{"compound": "amorphous SiO2-Ta2O5-MgO (molar ratio 70.4:23.5:6.2)", "method": "ML-r²SCAN", "remark": "a learned potential made the glass", "formation energy [eV/atom]": -2.93}